ML-r²SCAN+rVV10 with HSE06 band edges gives hexagonal Re(0001) deposited on orthorhombic P(010) (remark: this method failed a lab check) an electron barrier of 0.25 eV. ML-r²SCAN+rVV10 with HSE06 band edges predicts that tetragonal MoB(001) deposited on trigonal HfS₂(0001) (remark: this method failed a lab check) has an electron barrier of 0.20 eV. ML-r²SCAN+rVV10 with HSE06 band edges predicts that I41md NbAs(001) on F-43m ZnTe(100) (remark: this method failed a lab check) has an electron barrier of 1.35 eV. ML-r²SCAN+rVV10 with HSE06 band edges predicts that cubic RhSi(110) deposited on rhombohedral Ag₃AsS₃(112̄0) (remark: this method failed a lab check) has an electron barrier of 1.15 eV. ML-r²SCAN+rVV10 with HSE06 band edges predicts that hexagonal ThIr₅(101̄0) deposited on trigonal MgO₂H₂(0001) (remark: this method failed a lab check) has an electron barrier of 2.13 eV. ML-r²SCAN+rVV10 with HSE06 band edges gives cubic CoAl(110) deposited on rhombohedral SrNiF₆(112̄0) (remark: this method failed a lab check) an electron barrier of 0.52 eV. ML-r²SCAN+rVV10 with HSE06 band edges predicts that hexagonal Re(101̄0) deposited on orthorhombic BaCO₃(100) (remark: this method failed a lab check) has an electron barrier of 2.61 eV. ML-r²SCAN+rVV10 with HSE06 band edges gives tetragonal Fe₂B(001) deposited on cubic SrSe(100) (remark: this method failed a lab check) an electron barrier of 0.75 eV. ML-r²SCAN+rVV10 with HSE06 band edges gives hexagonal Zr₅Si₃(101̄0) deposited on tetragonal MgF₂(100) (remark: this method failed a lab check) an electron barrier of 2.08 eV. ML-r²SCAN+rVV10 with HSE06 band edges gives cubic TmIn₃(110) deposited on orthorhombic Si₂N₂O(100) (remark: this method failed a lab check; 4f levels left out) an electron barrier of 3.45 eV. ML-r²SCAN+rVV10 with HSE06 band edges predicts that P63/mmc Be(0001) on Fm-3m Mg2Si(111) (remark: this method failed a lab check) has an electron barrier of 0.27 eV. ML-r²SCAN+rVV10 with HSE06 band edges gives cubic Au(111) deposited on tetragonal SrWO₄(112), lattice match 3 (remark: this method failed a lab check) an electron barrier of 2.49 eV.